These calculated values have been blurred a little, so none is exact.

Result for a hexagonal Ti$_{2}$AlC(0001) contact to cubic MgRh$_{2}$O$_{4}$(111) (remark: this method failed a lab check: a barrier's change between two metals on one substrate), approximate r2SCAN+rVV10 with HSE06 band edges level, p-SBH: 2.23 eV.
If approximate r2SCAN with HSE06 band edges is used for a C$_{49}$-TiSi$_{2}$/Si(111) Schottky junction, with interfacial Mo (remark: this method failed its lab check), the resulting p-SBH is about 0.41 eV.
Property: p-SBH; system: a cubic HfW$_{2}$(111) contact to orthorhombic FeSe$_{2}$(010) (remark: this method failed a lab check: a barrier's change between two metals on one substrate); approximate r2SCAN+rVV10 with HSE06 band edges value: 0.6 eV.
For a cubic Pd(110) contact to cubic Mg$_{2}$Ge(111) (remark: this method failed a lab check: a barrier's change between two metals on one substrate), the approximate r2SCAN+rVV10 with HSE06 band edges p-SBH is about 0.5 eV.
The p-SBH for a SrSi/O-terminated diamond(110) Schottky junction (remark: this method failed its lab check), according to approximate r2SCAN with HSE06 band edges, is 3.8 eV.
For a cubic HfN(100) contact to cubic LiZnN(100) (remark: this method failed a lab check: a barrier's change between two metals on one substrate), the p-SBH expected from approximate r2SCAN+rVV10 with HSE06 band edges is about 1.63 eV.
Checked the approximate r2SCAN+rVV10 with HSE06 band edges p-SBH for a cubic Pd(100) contact to cubic NiO(100) (remark: this method failed a lab check: a barrier's change between two metals on one substrate) and got about 1.9 eV.
In the approximate r2SCAN with HSE06 band edges description of a Hf$_{2}$Ga$_{3}$/BeTe(110) Schottky junction (remark: this method failed its lab check), the p-SBH is about 0.84 eV.
Density functional theory with approximate r2SCAN+rVV10 with HSE06 band edges puts the p-SBH for a hexagonal Dy(10$\bar{1}$1) contact to cubic BAs(110) (remark: this method failed a lab check: a barrier's change between two metals on one substrate; 4f levels left out) at about 0.36 eV.
The p-SBH for a cubic ZrN(100) contact to orthorhombic SrSi$_{6}$N$_{8}$(100) (remark: this method failed a lab check: a barrier's change between two metals on one substrate), according to approximate r2SCAN+rVV10 with HSE06 band edges, is 3.54 eV.
Using approximate r2SCAN+rVV10 with HSE06 band edges, we find that the p-SBH for a TiSi$_{2}$(021) (Cmcm) contact to orthorhombic MoO$_{3}$(100) (remark: this method failed a lab check: a barrier's change between two metals on one substrate) is 3.29 eV.
Modelling a monoclinic NbAs$_{2}$(001) contact to cubic SiGe(110) (remark: this method failed a lab check: a barrier's change between two metals on one substrate) with approximate r2SCAN+rVV10 with HSE06 band edges, one finds that the p-SBH is about 0.50 eV.
